Machine-learning estimates, not calculations

With ML-estimated r²SCAN+rVV10, we obtain for a P6/mmm YCo$_5$(0001)/P$\bar{3}$m1 Ni$_2$In$_3$(01$\bar{1}$1) stack a work of separation of 3.03 J/m2.